According to ML-HSE06, a Co dopant on a Fe site in FeAsO4 [C2/m] (remark: further charges may be stable) has a transition level above valence band (+1/0) of 0.4 eV.
At the ML-r2SCAN+rVV10 with HSE06 band edges level, an Al dopant on a Mg site in MgCd3S4 [P-43m] (remark: further charges may be stable) shows a transition level above valence band (+1/0) of 2.6 eV.
According to ML-HSE06, a Ho dopant on a Ba site in barium tetragermanate-type BaSi4O9 [P321] (remark: further charges may be stable; 4f levels left out) has a transition level above valence band (+1/0) of 4.9 eV.
According to ML-r2SCAN with HSE06 band edges, a Mg interstitial in Sr(NO3)2 [Pa-3] (remark: further charges may be stable) has a transition level above valence band (+1/0) of 3.8 eV.
According to ML-DD-RSH-CAM, Se on Cl's site in RbCdCl3 [Pnma] (remark: further charges may be stable) has a transition level above valence band (+1/0) of 3.0 eV.
According to ML-DD-RSH-CAM, a Ga dopant on a Zr site in Ac2Zr2O7 [C2/m] (remark: further charges may be stable) has a transition level above valence band (+1/0) of 2.0 eV.
According to ML-r2SCAN with HSE06 band edges, a Sb-on-Al antisite defect in Al8SbAs7 [F-43m] (remark: further charges may be stable) has a transition level above valence band (+1/0) of 1.1 eV.
At the ML-r2SCAN with HSE06 band edges level, a native Ge interstitial in KTP-type KGeO(PO4) (remark: further charges may be stable) shows a transition level above valence band (+1/0) of 3.9 eV.
According to ML-DD-RSH-CAM, a missing O atom in Li2AgPO4 [I-42m] (remark: further charges may be stable) has a transition level above valence band (+1/0) of 2.4 eV.
According to ML-HSE06, Zn on Ga's site in LiZn2GaS4 [I-42m] (remark: further charges may be stable) has a transition level above valence band (+1/0) of 0.3 eV.
At the ML-HSE06 level, a N dopant on an O site in Y6SeO12 [R-3] (remark: further charges may be stable) shows a transition level above valence band (+1/0) of 1.3 eV.
At the ML-HSE06 level, a missing N atom in Li5Ca2Zn3N5 [P6_3/m] (remark: further charges may be stable) shows a transition level above valence band (+1/0) of 2.0 eV.
At the ML-r2SCAN+rVV10 with HSE06 band edges level, a Sr dopant on an Ag site in Ag2SnTeS2 [Imm2] (remark: further charges may be stable) shows a transition level above valence band (+1/0) of 0.9 eV.
According to ML-HSE06, a missing Sc atom in NaMgScMoO6 [P2_1] (remark: further charges may be stable) has a transition level above valence band (+1/0) of 1.7 eV.
At the ML-r2SCAN+rVV10 with HSE06 band edges level, a native Hg interstitial in Hg2ZnTe3 [P2_1] (remark: further charges may be stable) shows a transition level above valence band (+1/0) of 0.7 eV.
At the ML-r2SCAN with HSE06 band edges level, N on O's site in AlVO4 [I-4] (remark: further charges may be stable) shows a transition level above valence band (+1/0) of 1.2 eV.
At the ML-HSE06 level, F on O's site in C2H5NaO6P2Zn [P21/c] (remark: further charges may be stable) shows a transition level above valence band (+1/0) of 4.3 eV.
According to ML-HSE06, a Zn-on-O antisite defect in Zn3TiO5 [P4_32_12] (remark: further charges may be stable) has a transition level above valence band (+1/0) of 3.2 eV.
At the ML-r2SCAN+rVV10 with HSE06 band edges level, a Mn dopant on a Mo site in MoTe2 [P-6m2] (remark: further charges may be stable) shows a transition level above valence band (+1/0) of 0.3 eV.
At the ML-r2SCAN with HSE06 band edges level, a missing O atom in Ca2InO3F [P4/nmm] (remark: further charges may be stable) shows a transition level above valence band (+1/0) of 2.3 eV.
According to ML-r2SCAN with HSE06 band edges, a Ga-on-Al antisite defect in Al7GaN8 [Cm] (remark: further charges may be stable) has a transition level above valence band (+1/0) of 0.3 eV.
According to ML-DD-RSH-CAM, a F dopant on a S site in BS2 [P2_1/c] (remark: further charges may be stable) has a transition level above valence band (+1/0) of 1.2 eV.
According to ML-r2SCAN with HSE06 band edges, a missing Cs atom in CsZnP [P6_3/mmc] (remark: further charges may be stable) has a transition level above valence band (+1/0) of 0.0 eV.
According to ML-DD-RSH-CAM, interstitial O in Sb(IO3)3 [P63] (remark: further charges may be stable) has a transition level above valence band (+1/0) of 2.5 eV.
According to ML-DD-RSH-CAM, a native Ra interstitial in RaMgO2 [Pnma] (remark: further charges may be stable) has a transition level above valence band (+1/0) of 5.4 eV.
At the ML-r2SCAN+rVV10 with HSE06 band edges level, a native Ba interstitial in KBa3SiS3 [Pban] (remark: further charges may be stable) shows a transition level above valence band (+1/0) of 1.4 eV.
At the ML-r2SCAN with HSE06 band edges level, a missing O atom in SrB2O4 [Pnma] (remark: further charges may be stable) shows a transition level above valence band (+1/0) of 3.4 eV.
According to ML-r2SCAN with HSE06 band edges, a vanadium dopant on an Ag site in Ag2Sc4O7 [P6_3/mmc] (remark: further charges may be stable) has a transition level above valence band (+1/0) of 2.6 eV.
At the ML-HSE06 level, Mn on W's site in Lu2WO6 [P212121] (remark: further charges may be stable) shows a transition level above valence band (+1/0) of 0.5 eV.
According to ML-HSE06, Nd on Y's site in Y3GaS6 [Cmc21] (remark: further charges may be stable; 4f levels left out) has a transition level above valence band (+1/0) of 0.1 eV.
According to ML-r2SCAN with HSE06 band edges, a Cl dopant on an O site in YVO4 [I4_1/a] (remark: further charges may be stable) has a transition level above valence band (+1/0) of 2.8 eV.
According to ML-r2SCAN with HSE06 band edges, a Ba dopant on a K site in K3VO3S [P2_1/m] (remark: further charges may be stable) has a transition level above valence band (+1/0) of 3.4 eV.